Estimates, from a fitted model

# ML-estimated average volume per atom [Å^3]; ML-estimated formation enthalpy [eV atom⁻¹]
NbSbO | 16.98, -1.44
AgH5C4N4O2 | 10.71, -0.11
Pr3B7W | 13.07, -0.50
TmSnCu2 (Fm-3m, No. 225) | 17.75, -0.47
AsS6ICl6 (P2/c, No. 13) | 28.4, -0.33
AgCa3O4In | 14.94, -2.41
Ca0.83Sr0.17TiSiO5 | 11.66, -3.32
GaTl2AgBr2Cl4 | 29.3, -1.07
TbMg2Pb2 (P4/nmm, No. 129) | 26.4, -0.42
Ba3Al2O6 | 16.22, -3.30
B4H6S3 | 13.25, -0.27
Ca0.05Sr0.95CoO2.5 | 13.19, -2.14
AuSn3 | 24.5, -0.11
BaVSF | 19.78, -2.47
TeRuO4 | 12.82, -1.13
Ta(NH3)3F5 | 8.73, -1.36
Mn0.7In0.3O2 | 10.39, -1.84
PH6C6S2O4 | 12.27, -0.43
TlPHO3F | 14.49, -1.93
Ba2Fe3AgO6 | 15.61, -1.97
Mn4Ta6N12Se | 12.04, -1.01
LiCaAsS3 | 21.4, -1.26
Li3Sc2P3O12 | 11.46, -3.04
CsBr0.75Cl0.25 | 38.9, -2.16